Estimates from a network trained on simulations for known or invented materials (not simulated directly)

According to ML-r2SCAN, VPt2 on Ga2AsP(110) has an interface energy of 0.71 J/m^2.
At the ML-HSE06 level, the RbSn₂Br₅ (111) surface [I4/mcm] (from the bulk band edges) shows an ionization potential (IP) of 6.44 eV.
According to ML-r2SCAN+U, II-Ni₄Nb₂O₉ has a hole effective mass of 6.0 m₀.
At the ML-r2SCAN level, amorphous SiO2/HfO2 with an oxide layer of 75% Li and 25% Sr (remark: a learned potential made the glass; this method failed a lab check; the HfO2 is largely crystalline) shows a ΔVt of -0.965 V.
At the ML-r2SCAN+rVV10 level, a-Al₁₈.₁Si₁₁.₇La₇.₉O₆₂.₃ (remark: a learned potential made the glass) shows a dens. of 3.70 g/cm³.
According to ML-HSE06 with spin–orbit coupling, MgSe0.6875Te0.3125/Al0.625Ga0.375Sb on InAs(001) (remark: this method failed a lab check) has a valence band offset (MgSe₀.₆₈₇₅Te₀.₃₁₂₅ relative to Al₀.₆₂₅Ga₀.₃₇₅Sb) of -1.72 eV.
According to ML-DD-r2SCANH with spin-orbit coupling, CaPbFeNbO₆ [I4₁22] has a predicted bandgap energy of 3.06 eV.
At the ML-r2SCAN with HSE06's shift level, amorphous Al77Sc19La4 oxide (remark: a learned potential made the glass; this method failed a lab check) shows a predicted E_Tauc of 6.07 eV.
At the ML-r2SCAN+rVV10 level, the Ba₃SnO (110)/PbS (110) interface (remark: this method failed a lab check) shows an interfacial work of separation of 0.99 J/m^2.
At the ML-r2SCAN+rVV10 with HSE06 band edges level, Pm-3m PrCd(110) on Fm-3m CdF2(110) (remark: this method failed a lab check; 4f levels left out) shows an E_c − E_F at the interface of -0.02 eV.
According to ML-r2SCAN+rVV10, amorphous Hf63Zr33Al4 oxide (remark: a learned potential made the glass) has a Young's modulus E of 147 GPa.
According to ML-r2SCAN+rVV10, a bilayer of CrSiTe₃ (remark: this method failed a lab check) has a work of adhesion of 0.274 J/m^2.